According to ML-DFT-r2SCAN, a neutral vacant Li site (VLi) in LiTi4S8 (F-43m, cubic) (Li-rich) has a defect formation energy of 2.8 eV.
According to ML-DFT-r2SCAN, K3Sc3Po2Se4 (010) (C2/m, monoclinic) has a surface energy of 0.3 J/m².
At the ML-DFT-r2SCAN level, CaY2HfSe6 (100) (C2/m, monoclinic) shows an ionization potential of 4.7 eV.
According to ML-DFT-r2SCAN, the (001) surface of Ba2Cu2Pt3O10 (Cmce) has an ionization potential of 4.1 eV.
At the ML-r²SCAN+U level, Fe3(AsO4)2(OH)2 (P21/c) shows a mean electron mass of 15 electron masses.
According to ML-r²SCAN+rVV10, the Nb-terminated 211 MAX-type Nb2AlC (0001)–Na (110) interface (remark: this method failed a lab check) has a work of separation of 1.5 J/m².
At the ML-r²SCAN with HSE06 band edges level, interstitial Hf (Hf_i) in Sr8HfZr7O24 (P-1, triclinic) (in the growth that favours it most) (remark: further charges may be stable) shows a formation energy with Fermi level in mid gap of -0.9 eV.
At the ML-r²SCAN+rVV10 level, Ti3Cr3Sb2As4O30 (P-4m2, tetragonal) shows a shear modulus of 56 GPa.
According to an ML model of a dielectric-dependent hybrid + spin-orbit coupling, β-Ga0.75Al1.25O3/β-Al0.25In0.25Ga1.5O3 on β-Al0.5Ga1.5O3(−201) (remark: this method failed a lab check) has a hole barrier from the first layer into the second of -0.4 eV.
According to ML-r²SCAN+rVV10, Cs2LiVS4 (Fddd, orthorhombic) (at 300 K) has an isotopically pure lattice thermal conductivity of 0.6 W/(m K).
According to ML-DFT-r2SCAN, Fe2Si2AsSe (001) (P4mm, tetragonal) has a surface energy of 0.3 J/m².
According to ML-r²SCAN+rVV10, a-(Al2O3)0.401(ZrO2)0.54(Ga2O3)0.058 (remark: a learned potential made the glass) has a Young's modulus of 144 GPa.